Machine-learning estimates, not calculations

1. fcc Co(110)/bcc K(111): ML-predicted r²SCAN+rVV10 work of separation 1.1 J/m²
2. orthorhombic V₃B₄(001)/tetragonal NbP(001): ML-predicted r²SCAN+rVV10 work of separation 4.4 J/m²
3. L12 CuAu₃(100)/marcasite-type CuSe₂(001): ML-predicted r²SCAN+rVV10 work of separation 1.8 J/m²
4. V₂C(110)–Cr(110) interface: ML-predicted r²SCAN+rVV10 (remark: this method has passed no lab check, and failed one on pairs that react) work of separation 3.9 J/m²
5. C49 ZrSi₂(010)/trigonal SrZn₂P₂(10-11): ML-predicted r²SCAN+rVV10 (remark: this method failed a lab check: work of separation) work of separation 1.5 J/m²
6. δ-Ni₂Si(100)/tetragonal MgF₂(100): ML-predicted r²SCAN+rVV10 (remark: this method failed a lab check: work of separation) work of separation 0.5 J/m²
7. cubic TiW(100) [bcc (100)]/cubic YH₂(111): ML-predicted r²SCAN+rVV10 work of separation 2.3 J/m²
8. orthorhombic PdF₄(110)/hexagonal Al₅C₃N(0001): ML-predicted r²SCAN+rVV10 work of separation 2 J/m²
9. P4/nmm PbBrF(001) on P4/nmm SnO(001): ML-predicted r²SCAN+rVV10 work of separation 0.2 J/m²
10. P-6m2 LiPd(0001) on Pa-3 PdSb2(100): ML-predicted r²SCAN+rVV10 work of separation 2 J/m²
11. tetragonal PbTiO₃(210)/zinc-blende ZnTe(110): ML-predicted r²SCAN+rVV10 work of separation 0.7 J/m²
12. orthorhombic V₂B₃(010)/rock-salt TbN(100): ML-predicted r²SCAN+rVV10 (remark: this method failed a lab check: work of separation) work of separation 2.6 J/m²